According to ML-DFT-r2SCAN, MgPtTeO₆ [P3̄1c, no. 163] has a mean phonon frequency of 415 cm-1.
According to ML-DFT-HSE06, Hf₂N₂O [P6₃/mmc, no. 194] has an estimated least direct gap of 3.3 eV.
At the ML-DFT-r2SCAN level, Pt₁₆CuGa₇Al₈ [Cmm2, no. 35] shows a states at Fermi level of 0.23 per eV per atom.
According to ML-r²SCAN+rVV10 shifted to the HSE06 gap, SnBr₄ [P2₁/c, no. 14] has a direct absorption at 589 nm of 0 per μm.
According to ML-r²SCAN+U shifted to the HSE06 gap, PbBi₂NiS₆ [R3, no. 146] has a refractive index at 589 nm (across c) of 4.0.
At the ML-DFT-r2SCAN level, TiNb₃Zr₂ [P3̄m1, no. 164] shows an interband ε2 (3 eV) of 18.
At the ML-DFT-r2SCAN level, Mg₃Ni₆Si₂ [Im3̄m, no. 229] shows a hydrostatic bulk modulus of 138 GPa.
According to ML-DFT-r2SCAN, FeRh₃Al₂ [P4/mmm, no. 123] has an interband ε2 (3 eV) of 17.